However they are worded, all statements below give machine-learned estimates of the named method's results, not calculations or measurements. Some random noise has been added.

Note that the estimated HSE06 complex binding energy for neutral pair from neutral constituents (positive if bound) for a complex of Mn in an interstitial position and Cr in an interstitial position (Mn_i–Cr_i) in molybdenite (MoS2) (P6_3/mmc) is about 1.9 eV.
In estimated HSE06, the E_bind (neutral pair from neutral constituents, > 0 is attractive) associated with an Au–Cl defect pair (Au_Zn–Cl_i) in wurtzite zinc(II) oxide (P6_3mc) is 1.76 eV.
Here the binding energy (positive if they attract) (between neutral defects) for a complex of antimony incorporated on the zinc sublattice and a titanium interstitial (Sb_Zn–Ti_i) in wurtzite zinc oxide (P63mc) is given by estimated HSE06 as 1.6 eV.
Going by estimated HSE06, the complex binding energy for neutral defects (isolated defects minus complex) for a nearest-neighbor Sb_S–Pd_i pair in 2H-MoS2 (P63/mmc) should be about 0.7 eV.
Estimated HSE06 puts the binding energy (positive if they attract) (between neutral defects) for a vacancy of Al next to Mg on Al's site in zinc-blende AlAs (F-43m) at 0.73 eV.
In this work, the complex binding energy (energy released on pairing) for neutral pair from neutral constituents for the Cl-F pair (Cl_O–F_i) in anatase titanium dioxide at the estimated HSE06 level is 2.7 eV.
Method: estimated HSE06; property: binding energy (positive if they attract) (between neutral defects); structure: Sc substituting for Si complexed with vanadium substituting for Si in alpha-quartz silica; value: 5.65 eV.
System: the Pt-Ru pair (Pt_i–Ru_Al) in corundum (Al2O3); functional: estimated HSE06; complex binding energy for neutral pair from neutral constituents (> 0 is attractive): about 1.9 eV.
Estimated HSE06 puts the E_bind for neutral pair from neutral constituents (> 0 is attractive) for the P_O–Au_Zn center in ZnO at about 1.8 eV.
The estimated HSE06 data give the binding energy (positive if they attract) (between neutral defects) for a bromine–molybdenum defect pair (Br<sub>N</sub>–Mo<sub>i</sub>) in hexagonal boron nitride as about 1.7 eV.
Method: estimated HSE06; property: binding energy (positive if they attract) (between neutral defects); structure: Zr at the La position adjacent to Zn at an interstitial site (Zr_La–Zn_i) in A-La2O3; value: about 0.77 eV.
